Throughout this document, values are a machine-learned model's estimates of what the named functional would produce, not calculations or measurements. Some random noise has been added.

ML-predicted HSE06 binding energy (positive if they attract) (between neutral defects) for interstitial Ag next to interstitial Ta in zinc-blende SiGe (F-43m, an ordered alloy): 0.8 eV.
ML-predicted HSE06 complex binding energy for neutral defects (energy cost of separating the pair) for a scandium–lithium defect pair (Sc_{i}–Li_{Sc}) in cubic Sc2O3: about 7.4 eV.
This section concerns a pair made of Ni in an interstitial position and a Ti-for-Ga substitution in zinc-blende gallium(III) phosphide, whose binding energy E_b (neutral pair from neutral constituents, positive = bound) in ML-predicted HSE06 is 1.2 eV.
Applied to a missing O atom adjacent to an Ag atom occupying a Mg lattice site in magnesia (Fm-3m, cubic), ML-predicted HSE06 gives the binding energy (positive if they attract) (between neutral defects) as 5.02 eV.
